the rubidium potassium gold antimonide Rb₃KAu₂Sb₂ in Pm, #6 was studied in ML-r2SCAN+rVV10, where its enthalpy of formation equals -0.57 eV atom⁻¹.
the magnesium nickel copper arsenide MgNiCuAs in F4̄3m, #216 was studied in ML-r2SCAN, where its Drude plasma frequency equals 4.61 eV.
Within ML-r2SCAN, Ca2Sc10Ta5Mo4 in P3m1 (remark: without LO-TO splitting) is found to have a highest phonon wavenumber at q = 0 (without LO–TO splitting) of 270 cm⁻¹.
the thallium magnesium chloride Tl₄Mg₃Cl₁₀ in I4/mmm, #139 was studied in ML-HSE06, where its estimated E_gap equals 4.78 eV.
H at an interstitial site in bismuth arsenate in Pbcn, #60 was studied in ML-r2SCAN with HSE06 band edges (remark: further charges may be stable), where its (+/0) charge transition level above the VBM equals 3.36 eV.
Within an ML model of the study of adsorption in HSE06+D4 (starting from r2SCAN's structures), the (011) surface of intermetallic Sc₆CuIn₃ in P2₁/m, #11 is found to have a ΔE_ads of F (HSE06-D4) of -3.25 eV.
Within ML-r2SCAN, the (011) surface of AuSe₄S₂Br₂ in P1̄, #2 is found to have a vacuum work function of 5.44 eV.
The (111) surface of strontium pyroantimonate in C2/m, #12 was studied in ML-r2SCAN, where its surface formation energy equals 0.77 J/m².